Rough figures, taken from calculations and perturbed at random

Formula & Symmetry & Case & Method & Remark & Result \\
\hline
monoclinic HfO$_{2}$ & - & Sc$_{Hf}$-F$_{i}$ associate & approximate HSE06 hybrid DFT & Sc_Hf–F_i(0) can rearrange into a lower defect; the host may rearrange around Sc_Hf–F_i(0); Sc_Hf–F_i can rearrange into a lower defect; the host may rearrange around F_i(0); F_i can rearrange into a lower defect & complex binding energy (positive if bound) for neutral pair from neutral constituents 0.95 eV \\
monoclinic ZrO$_{2}$ & P2$_{1}$/c & Si$_{Zr}$-Y$_{Zr}$ associate & approximate HSE06 hybrid DFT & - & complex binding energy (positive if bound) for Si$_{Zr}^{+1}$ + Y$_{Zr}^{-1}$ ⇌ (Si$_{Zr}$–Y$_{Zr}$)$^{0}$ 0.66 eV \\
4H-SiC & - & As$_{Si}$-Va$_{C}$ associate & approximate HSE06 hybrid DFT & - & complex binding energy (positive if bound) for neutral pair from neutral constituents 2.01 eV \\